Machine-learning estimates for possibly hypothetical materials (not calculations)

We ran ML-r2SCAN meta-GGA on Co2Ga2Zn11Ca3 (P2_1/m) (remark: probably metallic, and in good metals electrons carry most of the heat) and found that its minimum phonon thermal conductivity is 0.761 W m-1 K-1.
We ran ML-r2SCAN meta-GGA on Ti10Ge3Bi3 (P-62m) (remark: probably metallic, and in good metals electrons carry most of the heat) and found that its minimum phonon thermal conductivity is 0.760 W m-1 K-1.
When Rh24Hf7LuO8 (C2/m) is calculated with ML-r2SCAN meta-GGA (remark: probably metallic, and in good metals electrons carry most of the heat), the minimum phonon thermal conductivity is 1.07 W m-1 K-1.
When SrCo2Ga9 (P6/mmm) is calculated with ML-r2SCAN meta-GGA (remark: probably metallic, and in good metals electrons carry most of the heat), the minimum phonon thermal conductivity is 0.89 W m-1 K-1.
We ran ML-r2SCAN+rVV10 on Ra4SiBiSe2 (P2/m) and found that its minimum phonon thermal conductivity is 0.292 W m-1 K-1.
We ran ML-r2SCAN meta-GGA on Pb2SeO5 (C2/c) and found that its minimum phonon thermal conductivity is 0.540 W m-1 K-1.
When ZnAu3Ba2 (Pmm2) is calculated with ML-r2SCAN meta-GGA (remark: probably metallic, and in good metals electrons carry most of the heat), the minimum phonon thermal conductivity is 0.320 W m-1 K-1.
We ran ML-r2SCAN meta-GGA on HoY (Pm-3m) (remark: probably metallic, and in good metals electrons carry most of the heat) and found that its minimum phonon thermal conductivity is 0.391 W m-1 K-1.
We ran ML-r2SCAN meta-GGA on Ga6SrAg (Pmm2) (remark: probably metallic, and in good metals electrons carry most of the heat) and found that its minimum phonon thermal conductivity is 0.584 W m-1 K-1.
When CuPt2Cr (P4/mmm) is calculated with ML-r2SCAN meta-GGA (remark: probably metallic, and in good metals electrons carry most of the heat), the minimum phonon thermal conductivity is 0.91 W m-1 K-1.
We ran ML-r2SCAN meta-GGA on Au3Cu5 (Cmmm) (remark: probably metallic, and in good metals electrons carry most of the heat) and found that its minimum phonon thermal conductivity is 0.705 W m-1 K-1.
We ran ML-r2SCAN meta-GGA on Ti6GeC4As (P-6m2) (remark: probably metallic, and in good metals electrons carry most of the heat) and found that its minimum phonon thermal conductivity is 1.89 W m-1 K-1.
When Ba2AgIn7 (P-4m2) is calculated with ML-r2SCAN meta-GGA (remark: probably metallic, and in good metals electrons carry most of the heat), the minimum phonon thermal conductivity is 0.374 W m-1 K-1.
We ran ML-r2SCAN meta-GGA on PtRu2Ni (Pmma) (remark: probably metallic, and in good metals electrons carry most of the heat) and found that its minimum phonon thermal conductivity is 1.19 W m-1 K-1.
We ran ML-r2SCAN meta-GGA on Ru3Se8 (R-3) (remark: probably metallic, and in good metals electrons carry most of the heat) and found that its minimum phonon thermal conductivity is 0.809 W m-1 K-1.
We ran ML-r2SCAN+U on Cr2Ba3O7 (P-1) and found that its minimum phonon thermal conductivity is 1.08 W m-1 K-1.